Estimates, from a fitted model

# ML-estimated conductivity effective mass of electrons [m₀]; ML-estimated thermal conductivity [W/(cm K)]
Zn1.09Cd2.91Se4, 0.12, 0.034
bismuth selenide chloride (BiSeCl), 0.38, 0.010
AlFe2N3, 1.7, 0.27
Cd1.45In1.045Fe0.055Sn0.45O4, 0.21, 0.042
Al5CuS8 (space group #227), 0.56, 0.029
CsCa4As3 (space group P4/mmm), 0.52, 0.018
K4V2S11, 2.5, 0.013
DyIS, 1.1, 0.018
Sm2MgCO6, 1.6, 0.026
SrBe2As2, 0.49, 0.09
Zn3PbBr10, 1.1, 0.0049
CdGa2S0.8O3.2, 0.26, 0.047
ClInSe, 0.39, 0.019
Y4CdIn2O10, 0.43, 0.043
TlO, 0.56, 0.020
Pb0.64Sn0.36Se, 0.052, 0.014
Cl5RbSn2, 0.63, 0.0057
Cd2TeI6, 0.8, 0.0048
CdGa2Se3.84Te0.16 (space group #82), 0.15, 0.018
zirconium(IV) bromide (ZrBr4), 2.9, 0.009
SiGeS4, 1.0, 0.036
Na2TlF3, 0.73, 0.014
CdCo2Se4, 0.79, 0.023
AlInSb2, 0.070, 0.070
tellurium(IV) bromide (TeBr4), 1.2, 0.0054
BeSeS2, 0.60, 0.038
platinum dibromide (PtBr2), 1.0, 0.038
Cs3InAs2 (space group P21/c), 0.25, 0.0061
Rb2Mg3Ge5O14 (space group #2), 0.44, 0.028
Cd0.75Cu0.25Cl (space group #216), 0.47, 0.009
K3Cu2PS6, 1.0, 0.009
InCrMgO4, 0.42, 0.067